Machine-learning estimates, not calculations

Task: estimate the ML-r2SCAN result for Hf migration by the vacancy mechanism in CdTe (F-43m) (zinc-blende, on Cd's site, paired with a vacancy of Cd, charge 0).
Answer: migration barrier 1.31 eV